Machine-learning estimates, not calculations

We ran ML-r2SCAN+rVV10 on tetragonal YB4 (001) with a rhombohedral PtCoO2 (0001) overlayer and found that its work of separation W_sep is 4.85 J/m2.
We ran ML-r2SCAN+rVV10 on P-62m Pd2Si(0001) on P63/mmc Zr2InN(0001) and found that its work of separation W_sep is 4.36 J/m2.
When orthorhombic LiB3O5 (210) with a cubic Au (111) overlayer is calculated with ML-r2SCAN+rVV10 (remark: this method failed a lab check: work of separation), the work of separation W_sep is 0.49 J/m2.
When P63mc InN(10-10) on P42/mnm NiF2(100) is calculated with ML-r2SCAN+rVV10, the work of separation W_sep is 0.97 J/m2.
We ran ML-r2SCAN+rVV10 on tetragonal HgCdTe2 (100) [zincblende (110)] with a hexagonal Nd (0001) overlayer (remark: this method failed a lab check: work of separation) and found that its work of separation W_sep is 1.84 J/m2.
We ran ML-r2SCAN+rVV10 on hexagonal Ru (10-10) with a tetragonal TiSb2 (101) overlayer and found that its work of separation W_sep is 3.61 J/m2.
When cubic BaNbO3 (110) with a cubic Ag (111) overlayer is calculated with ML-r2SCAN+rVV10, the work of separation W_sep is 0.96 J/m2.
We ran ML-r2SCAN+rVV10 on CuPd(110) on CaCO3(10−14) (calcite structure) (remark: this method failed a lab check: a work of adhesion's change between two substrates) and found that its work of separation W_sep is 0.73 J/m2.
We ran ML-r2SCAN+rVV10 on La (001) deposited on Si-terminated Ti3SiC2 (0001) (remark: this method has passed no lab check, and failed one on pairs that react) and found that its work of separation W_sep is 3.13 J/m2.
We ran ML-r2SCAN+rVV10 on cubic CdS (100) with an orthorhombic FeAs2 (101) overlayer and found that its work of separation W_sep is 1.28 J/m2.
When cubic ZnSe (110) with a cubic NbRh3 (110) overlayer is calculated with ML-r2SCAN+rVV10 (remark: this method failed a lab check: work of separation), the work of separation W_sep is 2.67 J/m2.
We ran ML-r2SCAN+rVV10 on rhombohedral PdCoO2 (01-15) with a hexagonal ScB2 (11-20) overlayer and found that its work of separation W_sep is 3.66 J/m2.